# Values estimated by a neural network for possibly hypothetical materials (not calculations)

* Fe6Si2Te3Ru2Se3 (space group P-1, no. 2), (010) slab: ML-RPBE adsorption energy of O by RPBE 1.1 eV
* Mn3Fe19Si10 (space group P-3, no. 147): ML-r2SCAN (remark: without LO-TO splitting) highest zone-center phonon 429 cm-1
* MgBe2Zn2CdTe6 (space group P-1, no. 2): ML-r2SCAN static dielectric constant 10
* W7Mg (space group P6/mmm, no. 191), neutral W vacancy defect (Vac_W), W-rich: ML-r2SCAN formation energy 2.9 eV